A fitted model's guesses for known or invented materials (not simulated directly):

largely disordered LuIr/amorphous HfO2; ML-r2SCAN meta-GGA (remark: a learned potential made the glass); work of adhesion W_ad for rigid separation 4.35 J/m2
crystalline SrAlN2 on amorphous HfO2 with 7 O/nm² between them; ML-r2SCAN meta-GGA (remark: a learned potential made the glass); work of adhesion W_ad for rigid separation 3.23 J/m2
Tl3In on amorphous ZrO2; ML-r2SCAN meta-GGA (remark: a learned potential made the glass); work of adhesion W_ad for rigid separation 0.33 J/m2
Ba3Hf/amorphous HfO2, with 2 interfacial O atoms per nm²; ML-r2SCAN meta-GGA (remark: a learned potential made the glass); work of adhesion W_ad for rigid separation 2.79 J/m2
Be3W on amorphous ZrO2; ML-r2SCAN meta-GGA (remark: a learned potential made the glass); work of adhesion W_ad for rigid separation 3.41 J/m2
NbPd/amorphous HfO2, with 7 interfacial O atoms per nm²; ML-r2SCAN meta-GGA (remark: a learned potential made the glass); work of adhesion W_ad for rigid separation 3.24 J/m2
Ni3Ca on amorphous SiO2; ML-r2SCAN meta-GGA (remark: a learned potential made the glass); work of adhesion W_ad for rigid separation 1.77 J/m2
MoHf/amorphous ZrO2; ML-r2SCAN meta-GGA (remark: a learned potential made the glass); work of adhesion W_ad for rigid separation 3.94 J/m2
WNb/amorphous HfO2; ML-r2SCAN meta-GGA (remark: a learned potential made the glass); work of adhesion W_ad for rigid separation 3.03 J/m2
crystalline Ru3Ta/amorphous ZrO2, with 4.5 interfacial O atoms per nm²; ML-r2SCAN meta-GGA (remark: a learned potential made the glass); work of adhesion W_ad for rigid separation 2.95 J/m2
Ti3Ni/amorphous Al2O3; ML-r2SCAN meta-GGA (remark: a learned potential made the glass); work of adhesion W_ad for rigid separation 3.61 J/m2
La3Tl/amorphous SiO2; ML-r2SCAN meta-GGA (remark: a learned potential made the glass); work of adhesion W_ad for rigid separation 2.49 J/m2
crystalline RuNb on amorphous HfO2 with 7 O/nm² between them; ML-r2SCAN meta-GGA (remark: a learned potential made the glass); work of adhesion W_ad for rigid separation 2.97 J/m2
TaNb/amorphous HfSiO4; ML-r2SCAN meta-GGA (remark: a learned potential made the glass); work of adhesion W_ad for rigid separation 2.22 J/m2
crystalline NiTa/amorphous HfO2; ML-r2SCAN meta-GGA (remark: a learned potential made the glass); work of adhesion W_ad for rigid separation 3.38 J/m2
OsZr/amorphous HfO2; ML-r2SCAN meta-GGA (remark: a learned potential made the glass); work of adhesion W_ad for rigid separation 3.42 J/m2
crystalline PdC/amorphous ZrO2; ML-r2SCAN meta-GGA (remark: a learned potential made the glass); work of adhesion W_ad for rigid separation 1.76 J/m2
In3Au on amorphous Al2O3; ML-r2SCAN meta-GGA (remark: a learned potential made the glass); work of adhesion W_ad for rigid separation 0.49 J/m2
crystalline MoV on amorphous Al2O3 with 2 O/nm² between them; ML-r2SCAN meta-GGA (remark: a learned potential made the glass); work of adhesion W_ad for rigid separation 2.29 J/m2
ReCo/amorphous Al2O3, with 7 interfacial O atoms per nm²; ML-r2SCAN meta-GGA (remark: a learned potential made the glass); work of adhesion W_ad for rigid separation 1.67 J/m2
Ru3Sb/amorphous HfO2; ML-r2SCAN meta-GGA (remark: a learned potential made the glass); work of adhesion W_ad for rigid separation 0.54 J/m2
Al3W on amorphous HfO2; ML-r2SCAN meta-GGA (remark: a learned potential made the glass); work of adhesion W_ad for rigid separation 1.91 J/m2
Be/amorphous SiO2; ML-r2SCAN meta-GGA (remark: a learned potential made the glass); work of adhesion W_ad for rigid separation 1.79 J/m2
TaSi/amorphous Al2O3, with 7 interfacial O atoms per nm²; ML-r2SCAN meta-GGA (remark: a learned potential made the glass); work of adhesion W_ad for rigid separation 1.99 J/m2
crystalline Nb3TaN4 on amorphous HfO2; ML-r2SCAN meta-GGA (remark: a learned potential made the glass); work of adhesion W_ad for rigid separation 1.89 J/m2
crystalline Si/amorphous Al2O3, with 4.5 interfacial O atoms per nm²; ML-r2SCAN meta-GGA (remark: a learned potential made the glass); work of adhesion W_ad for rigid separation 2.36 J/m2
Zn3Zr/amorphous HfO2; ML-r2SCAN meta-GGA (remark: a learned potential made the glass); work of adhesion W_ad for rigid separation 1.67 J/m2
crystalline CuTc/amorphous ZrO2, with 7 interfacial O atoms per nm²; ML-r2SCAN meta-GGA (remark: a learned potential made the glass); work of adhesion W_ad for rigid separation 2.59 J/m2
largely disordered Cr3Ca/amorphous Al2O3, with 7 interfacial O atoms per nm²; ML-r2SCAN meta-GGA (remark: a learned potential made the glass); work of adhesion W_ad for rigid separation 2.52 J/m2
Pt3Zn/amorphous SiO2; ML-r2SCAN meta-GGA (remark: a learned potential made the glass); work of adhesion W_ad for rigid separation 0.43 J/m2
Ti3Be/amorphous SiO2; ML-r2SCAN meta-GGA (remark: a learned potential made the glass); work of adhesion W_ad for rigid separation 3.33 J/m2
Al3Sr/amorphous HfO2, with 2 interfacial O atoms per nm²; ML-r2SCAN meta-GGA (remark: a learned potential made the glass); work of adhesion W_ad for rigid separation 2.35 J/m2